Surrogate-model predictions for materials that may not exist (not calculations):

Crystal & Theory & Unrelaxed work of separation W_sep [J/m²] \\
\hline
1L-HfS₂ on a CoSi₂(110) electrode & ML-r2SCAN+rVV10 & 0.53 \\
1L-MoTe₂ on a Zn(101̄0) electrode & ML-r2SCAN+rVV10 & 0.43 \\